Estimates for ideal, clean interfaces

With ML-estimated r2SCAN+rVV10, we obtain for a film of CuAu(101) on Mo5Si3(101) (W5Si3 structure) (remark: this method has passed no lab check, and failed one on pairs that react) a work of separation of 3.1 J/m².
Calculations on Mo3Ge(100) on top of LaZn(110) with ML-estimated r2SCAN+rVV10 yield a work of separation of 3 J/m².
With ML-estimated r2SCAN+rVV10, we obtain for TaSb2(20-1) on top of Cu3VS4(110) (remark: this method failed a lab check: work of separation) a work of separation of 0.8 J/m².
With ML-estimated r2SCAN+rVV10, we obtain for Fd-3m YNi2(110) on Pm-3m BaZrO3(110) (remark: this method failed a lab check: work of separation) a work of separation of 1.8 J/m².
Calculations on Nb5Se4(100) on top of TaON(100) with ML-estimated r2SCAN+rVV10 (remark: this method failed a lab check: work of separation) yield a work of separation of 1.1 J/m².
With ML-estimated r2SCAN+rVV10, we obtain for a film of Pb(001) on LiAlO2(100) (γ-LiAlO2 structure) (remark: this method failed a lab check: a work of adhesion's change between two substrates) a work of separation of 0.3 J/m².
With ML-estimated r2SCAN+rVV10, we obtain for SnTe(111) on top of RbLuS2(10-14) a work of separation of 0.4 J/m².
With ML-estimated r2SCAN+rVV10, we obtain for ZrPtGe(001) on top of Cu3Al(001) a work of separation of 3 J/m².